Rough figures, taken from calculations and perturbed at random.

Within approximate HSE06, the migration barrier (within the (0 0 1) plane) for S_{i} migration in 4H-SiC (P63mc, charge state 0) comes to about 1.48 eV.
The approximate r2SCAN+rVV10 data give the unrelaxed work of separation for the copper(100)/monolayer WSi2N4 contact as about 0.68 J/m².
With the approximate HSE06 functional, the segregation energy (from the interior of Si) for Tl_Ge or Tl_Si at the Ge/Si(001) interface (1.69×10¹⁴ atoms/cm²) works out to -0.54 eV.
At the approximate LDA (VASP, on a learned potential's structure) level, the segregation energy per defect for the Ru (10-15) grain boundary (structure 2) with O at interstitial site 2 is about -2.58 eV.
We consider the Sn_{Ga}–S_{As} center in GaAs, for which the approximate r2SCAN metastable transition level above valence band (+2/+1) is 0.0 eV.
System: the B-doped a-Ti0.50Si0.50/Si contact (sample 9, dopant on Si site 1 in plane 4, with 4 Si neighbors); functional: approximate r2SCAN (VASP, relaxed); segregation energy from the bulk: about -0.80 eV.
For the binding energy (positive if they attract) (Al_Si(-1) + v_O(+2) → Al_Si–v_O(+1)) of Al on Si's site next to a vacancy of O in Si2N2O (Cmc21), approximate HSE06 yields 1.93 eV.
The short answer is that the approximate HSE06 binding energy (positive if they attract) (between neutral defects) for the Va_{Zn}–Cl_{Te} center in ZnTe is 2.91 eV.
Our approximate r2SCAN estimate of the migration barrier (in all three dimensions) for O_{i} migration in Ge (charge state 0) (remark: At the highest saddle the closed shell isn't the lowest electronic state) is about 2.21 eV.
Method: approximate HSE06; property: binding energy (positive if they attract) (between neutral defects); structure: In on Zn's site next to N on Se's site in zinc-blende ZnSe (F-43m); value: about 2.84 eV.
Approximate r2SCAN+rVV10 with HSE06 band edges puts the conduction offset (film less substrate) for a P63/mmc barium nickelate (11-20)/Pmc21 ScAlN2(010) [wurtzite (10-10)] heterostructure at about -1.64 eV.
The approximate r2SCAN+rVV10 with HSE06 band edges data give the electron barrier from the lower sheet into the upper for a MoSi2N4/hafnium triselenide heterobilayer as about 1.1 eV.
The approximate r2SCAN (Ansatz, on VASP's structure) prediction for the shift of the electron barrier of interstitial P in the amorphous film of an a-Ti0.50Si0.50/Si contact (site 3, 4 Ti and 4 Si neighbors, sample 17) is about -0.1 eV.
The short answer is that the approximate HSE06 binding energy (positive if they attract) (between neutral defects) for Mg on Si's site next to interstitial C in 4H-SiC (P63mc) (remark: Mg_Si–C_i can rearrange into a lower defect) is 3.43 eV.
For the La_{Hf}–La_{Hf} center in tetragonal HfSiO4 (I41/amd), the transition level above valence band (0/-1) at the approximate HSE06 level of theory is about 0.5 eV.
The approximate r2SCAN (Ansatz, unrelaxed) functional places the shift of the electron barrier for P for Si in plane 4 (site 1, with 1 Ge and 3 Si as neighbours) at a contact of amorphous Ti0.50(Si,Ge)0.50 on Si0.5Ge0.5, sample 2 at about -0.47 eV.
Entry for a Σ11(113) grain boundary in Cu with a vacancy at the tight site in a 2-fold supercell: approximate HSE06 (Ansatz, on a learned potential's structure, mesh ang: 24) segregation energy per defect = -0.4 eV.
